Approximate values from a learned model for materials that may not exist.

Crystal, Space group, System, Method, Work function φ [eV]
SnHf2Ti5(0 1 3), Fmmm, -, ML-r²SCAN, 3.96
NaCl-type ZnSe(2 1 0), -, -, ML-r²SCAN, 5.29
Mg3Pd4In2, P-3m1, (01-11) surface, ML-r²SCAN, 3.89
In2Al3(1 0 2), Pnma, -, ML-r²SCAN, 4.02
Fe5PtTi6(0 0 1), Immm, -, ML-r²SCAN, 4.28
Zr9Ti3B4Pd26, P1, (1-10) surface, ML-r²SCAN, 4.26
Ir4Sr3Ge16(0 0 1), I4/mmm, -, ML-r2SCAN+rVV10, 3.42
Pt2Ge(01-11), P-3m1, -, ML-vdW-DF-cx, 5.20
IrS2, P42/mnm, (110) surface, ML-r²SCAN, 5.66
Rh3Co2(1 0 2), I4/mmm, -, ML-r²SCAN, 4.78
Si7Sb2(10-10), P-3m1, -, ML-r²SCAN, 4.61
Lu2GeS(10-14), R-3m, -, ML-r²SCAN, 3.84
Al2Ca(1 1 0), Imma, -, ML-r²SCAN, 3.42
Cr3C2N(10-10), P-62m, -, ML-r²SCAN, 4.59
AlNi3Fe2(1 1 2), P4/mmm, -, ML-r²SCAN, 4.81
Zr6Ta10Mo12Ir3, I4/mmm, (118) surface, ML-r²SCAN, 4.03
ReTa2B2(2 1 1), P4/mbm, -, ML-r²SCAN, 4.46
Ga8IrLa2(1 0 3), P4/mmm, -, ML-GGA-PBEsol, 3.74
Ba3TaN3, P63/m, (10-10) surface, ML-r2SCAN+rVV10, 2.36
Sc8Pd2Pt, C2/m, (11-1) surface, ML-r²SCAN, 3.07
Sn2Pt3Sr(30-31), P6/mmm, -, ML-r²SCAN, 3.89
IrAlSi, F-43m, (110) surface, ML-r²SCAN, 4.72
YPd3(1 1 0), I4/mcm, -, ML-r²SCAN, 4.01
Rb5S8(2 1 0), F-43m, -, ML-r²SCAN, 3.73